Surrogate-model predictions

rhombohedral LaAlO3, Si on O's site next to interstitial Li by ML-predicted HSE06 (remark: shallow levels aren't counted) -> +5/+3 level relative to the VBM 2.29 eV
periclase (MgO), Na_Mg substitution beside Ge replacing a Mg atom by ML-predicted HSE06 (remark: shallow levels aren't counted) -> transition level above valence band (+1/-1) 4.68 eV
monoclinic ZrO2, Ge on Zr's site next to interstitial Na by estimated HSE06 (remark: shallow levels aren't counted) -> transition level above valence band (+1/-1) 3.56 eV
wurtzite AlN, interstitial C next to interstitial N by surrogate HSE06 (remark: shallow levels aren't counted) -> -1/-3 ionization level above the VBM 4.67 eV
zinc-blende BAs, complex of Ti at a B site and an As_i interstitial by ML-predicted HSE06 (remark: shallow levels aren't counted) -> E(+2/+1) − E_VBM 0.1 eV
α-quartz GeO2, Ga on the Ge sublattice as a nearest neighbour of the Be_Ge substitutional defect by ML-estimated HSE06 (remark: shallow levels aren't counted) -> 0/-1 level, VBM-referenced 1.92 eV
zinc-blende SiGe, Sn substituting for Ge directly beside an interstitial Fe atom, an ordered alloy by ML-estimated HSE06 (remark: shallow levels aren't counted) -> transition level above valence band (+1/0) 0.53 eV
wurtzite ZnO, Te-on-O substitution and Lu occupying one Zn site side by side by estimated HSE06 (remark: shallow levels aren't counted) -> +2/+1 ionization level above the VBM 0.17 eV
silicon, N_Si-Mn_i pair by surrogate HSE06 (remark: shallow levels aren't counted) -> thermodynamic +1/0 level above the valence band 0.54 eV
α-quartz SiO2 [P3221], scandium substituting for silicon beside germanium replacing a silicon atom by surrogate HSE06 (remark: shallow levels aren't counted) -> 0/-1 level, VBM-referenced 1.52 eV
hafnon, HfSiO4, nearest-neighbor pair of Cd replacing a Hf atom and an Ag_Hf substitution by ML-predicted HSE06 (remark: shallow levels aren't counted) -> E(-3/-4) − E_VBM 2.34 eV
HfZrO4 [Pc], one Ti atom in place of a host Hf atom adjacent to Mg at a site normally held by Zr, an ordered alloy by surrogate HSE06 (remark: shallow levels aren't counted) -> -3/-4 level, VBM-referenced 5.41 eV
molybdenite (MoS2) [P63/mmc], W_Mo-Zn_Mo complex by estimated HSE06 (remark: shallow levels aren't counted) -> transition level above valence band (0/-1) 0.25 eV
orthorhombic Si2N2O, nearest-neighbor pair of interstitial O and substitutional Ga on the Si sublattice by surrogate HSE06 (remark: shallow levels aren't counted) -> ε(+1/0) above the valence band maximum 0.47 eV
2H-WSe2 [P63/mmc], Ga on W's site next to Ti on W's site by ML-predicted HSE06 (remark: shallow levels aren't counted) -> 0/-1 level relative to the VBM 0.34 eV
zinc-blende GaP, C on P's site next to O on P's site by ML-HSE06 (remark: shallow levels aren't counted) -> 0/-1 charge-state transition energy above the VBM 1.74 eV
In0.5Ga0.5As, with In and Ga in alternate (001) planes (the real alloy is mostly random), C atom occupying an In site next to Ti substituting for Ga by ML-estimated HSE06 (remark: shallow levels aren't counted) -> transition level above valence band (+1/0) 0.61 eV
alpha-CaF2, complex of the Ni interstitial and As at a site normally held by F at nearest-neighbour separation by ML-predicted HSE06 (remark: shallow levels aren't counted) -> thermodynamic -1/-2 level above the valence band 6.42 eV
anatase (TiO2), niobium at a titanium site paired with a tellurium atom occupying an oxygen site by surrogate HSE06 (remark: shallow levels aren't counted) -> E(+5/+3) − E_VBM 1.56 eV
monoclinic HfO2 [P21/c], nearest-neighbour configuration of Ta substituting for Hf and an extra K atom between lattice sites by ML-HSE06 (remark: shallow levels aren't counted) -> thermodynamic +1/0 level above the valence band 4.81 eV
zinc-blende BN, complex of F substituting for N and a missing N atom by ML-HSE06 (remark: shallow levels aren't counted) -> transition level above valence band (+2/+1) 2.58 eV
zinc-blende CdTe, complex of In occupying one Cd site and Br at a site normally held by Te at nearest-neighbour separation by ML-HSE06 (remark: shallow levels aren't counted) -> E(+2/0) − E_VBM 1.34 eV
theta-Al2O3 [C2/m], Zr on Al's site next to interstitial F by ML-estimated HSE06 (remark: shallow levels aren't counted) -> 0/-1 charge-state transition energy above the VBM 5.9 eV
wurtzite BeO [P63mc], Zn atom occupying a Be site next to interstitial C by ML-predicted HSE06 (remark: shallow levels aren't counted) -> thermodynamic charge transition level (-1/-2) from the valence band 6.3 eV